Estimated by a model fitted to DFT

Within ML-r2SCAN+rVV10, AlInAs2 (100) (P-4m2) [zincblende (110)] deposited on barium zincate (10-10) (P3_121) is found to have a W_sep of 1.37 J m⁻².

titanium aluminide (101)/B-ended scandium diboride (0001) (aluminium diboride structure) was studied in ML-r2SCAN+rVV10 (remark: this method has passed no lab check, and failed one on pairs that react), where its W_sep equals 5.6 J m⁻².